RbSr₄Cd₂CuPt (#139) by ML-HSE -> predicted bandgap 0.00 eV
Cu₃Al (021)/CdCN₂ (011̄2) interface by ML-r²SCAN+rVV10 (remark: this method failed a lab check) -> W_sep 1.00 J/m2
CaMnSi₂S₆ (#123), at 300 K by ML-r²SCAN -> lattice contribution to thermal conductivity in the isotopically pure limit 1.84 W/(m·K)
SrSnO₃ (010)/Sb₂TeSe₂ (0001) interface by ML-r²SCAN+rVV10 (remark: this method failed a lab check) -> W_sep 0.48 J/m2
CaNiGa₃Ge (#107) by ML-r²SCAN -> rigidity modulus 42.6 GPa
La₂WO₆ (#14), O vacancy (Vac_O) diffusion, ion charge: -2, path: the easiest by ML-r²SCAN+rVV10 on a learned potential's paths -> activation energy for migration 0.68 eV
NdCoNiAu2 (I4/mmm) by ML-r²SCAN -> Drude plasma energy ħΩ_p 3.11 eV
Ca₅Si₃ on top of SiGe (110) by ML-r²SCAN with HSE06 band edges (remark: this method failed a lab check) -> electron injection barrier 0.75 eV
Ta₃MnNb₂V₂ (#123) by ML-r²SCAN -> rigidity modulus 61 GPa
PdF₂ (#60) by ML-r²SCAN (remark: without LO-TO splitting) -> ω_max(Γ) 472 1/cm
Sn₇Ge₃ (#4) by ML-r²SCAN -> formation enthalpy 0.03 eV atom⁻¹
amorphous Si₈₉Y₁₁ by ML-r²SCAN (remark: a learned potential made the glass; the modulus is about 15% above a fully relaxed glass's) -> E 94 GPa